Machine-learning estimates, not calculations

crystal	method	remark	result
Pd$_3$Sn(110) with a Cr$_2$AlC(10$\bar{1}$0) overlayer	ML-estimated r2SCAN+rVV10	-	interface separation energy 2.6 J/m²
Zn(0001) coating on BeAl$_2$O$_4$(100)	ML-estimated r2SCAN+rVV10	this method failed a lab check: a work of adhesion's change between two substrates	work of interfacial separation per unit area 1.09 J/m²
TiC(100) with a FeCo(110) overlayer	ML-estimated r2SCAN+rVV10	-	interface separation energy 3.42 J/m²
Fm-3m Co(100) on P6/mmm LaGa2(10-12)	ML-estimated r2SCAN+rVV10	-	interface separation energy 2.74 J/m²
Fm-3m DyH2(110) on R-3m GaGeTe(0001)	ML-estimated r2SCAN+rVV10	this method failed a lab check: work of separation	interface separation energy 0.6 J/m²
CuAl$_2$(101) with a Ti$_2$AlN(0001) overlayer	ML-estimated r2SCAN+rVV10	-	interface separation energy 3.91 J/m²
BaSiO$_3$(001) with a Tc(0001) overlayer	ML-estimated r2SCAN+rVV10	this method failed a lab check: work of separation	interface separation energy 0.98 J/m²
NiBr$_2$(0001) with a CoSi(100) overlayer	ML-estimated r2SCAN+rVV10	this method failed a lab check: work of separation	interface separation energy 0.4 J/m²
Ni$_3$B(010) with a CuAu(001) overlayer	ML-estimated r2SCAN+rVV10	-	interface separation energy 4.22 J/m²
AlB2-type YSi$_2$(10$\bar{1}$1) with a RuAl(111) overlayer	ML-estimated r2SCAN+rVV10	-	interface separation energy 4.68 J/m²
Si$_2$CN$_4$(100) with a LaBi(100) overlayer	ML-estimated r2SCAN+rVV10	this method failed a lab check: work of separation	interface separation energy 1.02 J/m²
TiRu(100) with a PtCoO$_2$(01$\bar{1}$2) overlayer	ML-estimated r2SCAN+rVV10	-	interface separation energy 4.47 J/m²
1T'-MoTe$_2$(001) with a Co$_2$MnSn(100) overlayer	ML-estimated r2SCAN+rVV10	-	interface separation energy 1.77 J/m²
cubic C(100) with a ThSe$_2$(100) overlayer	ML-estimated r2SCAN+rVV10	-	interface separation energy 1.7 J/m²
Cu$_2$SiSe$_3$(010) with a Nb$_3$B$_2$(100) overlayer	ML-estimated r2SCAN+rVV10	this method failed a lab check: work of separation	interface separation energy 2.61 J/m²
Mo$_5$Si$_3$(110) with a PtCoO$_2$(0001) overlayer	ML-estimated r2SCAN+rVV10	-	interface separation energy 6.34 J/m²
Pb(111) with a Na(100) overlayer	ML-estimated r2SCAN+rVV10	-	interface separation energy 0.72 J/m²
R-3m BaSiF6(11-20) on Cmce KO(010)	ML-estimated r2SCAN+rVV10	-	interface separation energy 0.39 J/m²
InGaZnO$_4$(11$\bar{2}$0) with an Ag(100) overlayer	ML-estimated r2SCAN+rVV10	this method failed a lab check: work of separation	interface separation energy 1.19 J/m²
Pm-3m HoRh(111) on R-3m LiCoO2(0001)	ML-estimated r2SCAN+rVV10	this method failed a lab check: work of separation	interface separation energy 2.26 J/m²
NaCl(100) with a SrNbO$_3$(010) overlayer	ML-estimated r2SCAN+rVV10	this method failed a lab check: work of separation	interface separation energy 1.13 J/m²
Ca$_2$Sn(001) with a tetragonal ZrO$_2$(001) overlayer	ML-estimated r2SCAN+rVV10	-	interface separation energy 1.29 J/m²
LuVO$_4$(110) with a LaTe(100) overlayer	ML-estimated r2SCAN+rVV10	this method failed a lab check: work of separation	interface separation energy 1.12 J/m²
La(001) coating on YB$_2$(10$\bar{1}$1)	ML-estimated r2SCAN+rVV10	this method has passed no lab check, and failed one on pairs that react	work of interfacial separation per unit area 2.1 J/m²
Na$_2$HgO$_2$(001) with a TlBr(110) overlayer	ML-estimated r2SCAN+rVV10	-	interface separation energy 0.34 J/m²
HfMo$_2$(111) with a ZrB$_2$(0001) overlayer	ML-estimated r2SCAN+rVV10	-	interface separation energy 8.12 J/m²
Ba$_2$ZnN$_2$(001) with a MgRh$_2$O$_4$(100) overlayer	ML-estimated r2SCAN+rVV10	-	interface separation energy 2.88 J/m²
Pnma IrGe(001) on Pbcn Rh2O3(100)	ML-estimated r2SCAN+rVV10	this method failed a lab check: work of separation	interface separation energy 2.2 J/m²
cubic GaSb(110)/rhombohedral BaSnF₆(112̄0) interface	ML-estimated r2SCAN+rVV10	-	interface separation energy 0.22 J/m²
BaI$_2$(100) with a Na(110) overlayer	ML-estimated r2SCAN+rVV10	this method failed a lab check: work of separation	interface separation energy 0.26 J/m²
Pb(111) coating on NbC(001)	ML-estimated r2SCAN+rVV10	this method has passed no lab check, and failed one on pairs that react	work of interfacial separation per unit area 0.95 J/m²
P-6m2 NbN(10-10) on P21/c MoO2(010)	ML-estimated r2SCAN+rVV10	-	interface separation energy 0.84 J/m²